# Properties predicted by machine learning for materials that may not exist (not first-principles results)

* Bi1 La3 O7 [P-1]: ML-r2SCAN (remark: without LO-TO splitting) maximum zone-center phonon frequency (no LO-TO splitting) 624 1/cm
* ordered CdS0.5Se0.5 [R3m]: ML-r²SCAN+rVV10 (remark: without LO-TO splitting) maximum zone-center phonon frequency (no LO-TO splitting) 266 1/cm